A fitted model's guesses for materials that may not exist (not simulated directly)

ML-r2SCAN and HSE06 run on RuCdTeO6 (P-31c) finished: I_IR of the strongest band = 3241 km/mol
ML-DFT-r2SCAN run on Cd2TaN3 (Cmc21) finished: I_IR of the strongest band = 1885 km/mol
ML-r2SCAN+rVV10 and r2SCAN run on Zn3TeS2 (Cc) finished: I_IR of the strongest band = 330 km/mol
ML-r2SCAN and PBEsol+U run on TiCrLiS4 (Cm) finished: I_IR of the strongest band = 1392 km/mol
ML-DFT-r2SCAN run on ZrGe2O6 (P-31m) finished: I_IR of the strongest band = 3858 km/mol
ML-r2SCAN+rVV10 and r2SCAN run on Cs4OCl2 (I4/mmm) finished: I_IR of the strongest band = 713 km/mol
ML-r2SCAN+rVV10 and r2SCAN run on YTlTe2 (Cm) finished: I_IR of the strongest band = 290 km/mol
ML-r2SCAN and HSE06 run on Y2CaO4 (Pnma) finished: I_IR of the strongest band = 1553 km/mol